Properties predicted by machine learning for real and hypothetical materials (not first-principles results).

Calculations on N on S's site in WSeS (P-6m2) (in the growth that favours it most) with ML-r²SCAN+rVV10 with HSE06 band edges (remark: further charges may be stable) yield a formation energy (EF = Eg/2) of 1.24 eV.
With ML-HSE06, we obtain for AgNiSbS3 (P212121) an estimated E_gap of 1.72 eV.
Calculations on an orthorhombic CaBr2 (110)/cubic SrTiO3 (110) stack, lattice match 3 with ML-r²SCAN+rVV10 with HSE06 band edges yield an Ev(CaBr2) - Ev(SrTiO3) of 0.26 eV.
Calculations on Pb2TiO3 (I4mm) with ML-PBEsol yield a ρ(300 K) of 27.0 μΩ·cm.
Calculations on the β-(AlxGa1−x)2O3 (x = 0.25)/β-Al0.25In0.25Ga1.5O3 heterojunction on β-Al0.5In0.5GaO3(010) with an ML model of a dielectric-dependent hybrid + SOC (remark: this method failed a lab check) yield an Ev(β-Al0.5Ga1.5O3) - Ev(β-Al0.25In0.25Ga1.5O3) of 0.08 eV.
With ML-r²SCAN with HSE06's shift, we obtain for amorphous 30.7Nb2O5–34ZrO2–18.3TiO2–17GeO2 (mol%) (remark: a learned potential made the glass; this method failed a lab check) an estimated optical gap E_opt from Tauc extrapolation of 4.26 eV.
Calculations on the Mg_Sc defect in SrCuScSe2S (Cmcm) with ML-HSE06 (remark: further charges may be stable) yield a (0/-1) CTL above the VBM of 0.00 eV.
Calculations on CdSn3S4(001) (I-42m) (from the bulk band edges) with ML-r2SCAN yield an ionization potential (IP) of 4.73 eV.
Calculations on CsPaO3 (Pm-3m) with ML-r²SCAN, without spin-orbit coupling, over all directions yield an effective mass of electrons of 11.9 m₀.
With ML-r²SCAN, from the Fermi surface, we obtain for Sr2WNb4O9 (P4/mmm) a mean free-carrier plasma frequency ωpl of 2.82 eV.
With an ML model of the study of a defect (r²SCAN, against HSE06's band edges), we obtain for the Si_Ga defect in ZnGa3ON3 (P1) (remark: further charges may be stable) a defect formation energy at mid-gap under the most favorable growth conditions of -0.37 eV.
Calculations on Sr3Fe2O4I2 (I4/mmm) with ML-r²SCAN+rVV10 yield a formation energy per atom of -2.20 eV/atom.
With ML-r2SCAN, we obtain for Ba4Mn2PdO8 (P3m1) an effective hole mass of 11.6 m₀.
Calculations on tetragonal InGaAs2 (100) [zincblende (110)] covered by cubic SiC2N4 (100), lattice match 2 with ML-r²SCAN+rVV10 (remark: this method failed a lab check) yield an interfacial work of separation of 0.88 J m-2.
With ML-r2SCAN, we obtain for Ba11Bi42RhO8 (I4mm) a formation energy per atom of -0.82 eV/atom.
With ML-r2SCAN, we obtain for SrLiNb11WO24 (I-4) (remark: without LO-TO splitting) a highest Γ-point phonon frequency of 772 cm⁻¹.
With ML-r2SCAN, we obtain for a neutral Pt vacancy in ScPtGe (Pnma) (Pt-rich) a defect formation energy of 2.64 eV.
Calculations on Ba2CoS3 (Pnma) with ML-HSE06 yield an electronic part of the relative permittivity (εel) of 5.18.
With ML-r2SCAN, we obtain for HfNbAl3CoSi3 (Cm) a direction-averaged coefficient of linear thermal expansion (CLTE) at 300 K of 8.7 ppm/K.
With ML-HSE06 + SOC, we obtain for Al0.625Ga0.375As0.9375P0.0625/Al0.875Ga0.125As on GaAs(110) (remark: this method failed a lab check) an Ec(Al0.875Ga0.125As) - Ec(Al0.625Ga0.375As0.9375P0.0625) of -0.12 eV.
Calculations on the (01-12) surface of Ba9Ac2O12 (P-3m1) with ML-r2SCAN yield a γ_surf of 0.51 J m-2.
With ML-r²SCAN+rVV10, we obtain for a-Si27S64Te9 (remark: a learned potential made the glass) a Young's modulus of 11.8 GPa.
With ML-r2SCAN, we obtain for Ta2OsB2(100) (P4/mnc) an E_vac − EF of 4.47 eV.
Calculations on Nb2GaN(10-13) (P63/mmc) with ML-r2SCAN yield an E_vac − EF of 3.87 eV.